Machine-learning estimates, not calculations

ML-estimated r2SCAN+rVV10 gives the hexagonal Tm(0001)/hexagonal Ti(10-11) interface an ideal work of separation of 3.16 J m-2.
ML-estimated r2SCAN+rVV10 predicts that the tetragonal Mo2N(001)/cubic SrZrO3(100) interface (remark: this method failed a lab check: work of separation) has an ideal work of separation of 2.59 J m-2.